Task: estimate the ML-HSE06+SOC result for InSb/Hg0.375Cd0.625Te on InP(110) (remark: this method failed a lab check).
Answer: valence band step from Hg0.375Cd0.625Te to InSb 0.60 eV

Q: What does ML-r2SCAN+rVV10 with HSE06 band edges give for BeO(10-10) with a TiSi2(111) [Fddd] overlayer (remark: this method failed a lab check)?
A: The electron Schottky barrier is 4.95 eV.

Task: estimate the ML-r²SCAN result for SrNa4Si3O9 (space group P-3m1).
Answer: effective mass of a hole (m*h) 4.7 m_e

Task: estimate the ML-HSE06 result for TiHgK2O4 (space group C2).
Answer: predicted energy gap 3.93 eV

Task: estimate the ML-r²SCAN result for (La,Zr)Ox-inserted amorphous SiO2/HfO2 at a cation dose of 10.9×10¹⁴ cm⁻² (50% La, 50% Zr) (remark: a learned potential made the glass; this method failed a lab check; the HfO2 is largely crystalline).
Answer: change in threshold voltage -0.400 V

Q: What does ML-r²SCAN give for Sn2MnLu2 (space group C2/m)?
A: The bulk modulus is 72 GPa.

Q: What does ML-r2SCAN+rVV10 give for InCdON (space group P3m1)?
A: The modulus of elasticity in shear is 31.7 GPa.

Q: What does ML-HSE06 give for GaNaSiAs2Te (space group Cc)?
A: The predicted energy gap is 1.58 eV.

Q: What does ML-r²SCAN give for Mo2MgCuN3 (space group P-3m1)?
A: The formation enthalpy is -0.57 eV atom⁻¹.

Q: What does ML-r2SCAN, quasi-harmonic to first order give for tetragonal copper nitroprusside (CuFeN6OC5)?
A: The αV/3 at 300 K (r2SCAN) is 12.1 10⁻⁶/K.

Q: What does ML-r²SCAN give for Si3Ni5Ag10Ge2S20 (space group Fmm2) (remark: without LO-TO splitting)?
A: The highest Γ-point phonon frequency is 514 cm-1.

Q: What does ML-r2SCAN+rVV10 give for SbI3(0001) deposited on BAs(111)B, coincidence cell 2 (remark: this method failed a lab check)?
A: The work of separation per unit area is 0.26 J/m2.

Task: estimate the ML-r²SCAN result for ordered In0.5Al0.5N(110) (space group Pmc2_1) (from the bulk band edges).
Answer: ionization potential 5.54 eV

Q: What does ML-HSE06 give for Au2BaS4 (space group P4/nbm)?
A: The predicted energy gap is 2.01 eV.

Task: estimate the ML-r²SCAN result for the crystalline W3HfC4–a-Al2O3 interface (remark: a learned potential made the glass).
Answer: W_sep (unrelaxed) 1.38 J/m2

Task: estimate the ML-r2SCAN+rVV10 result for Hg2As3Cl(010) (space group C2/c) (from the bulk band edges).
Answer: ionization potential 5.56 eV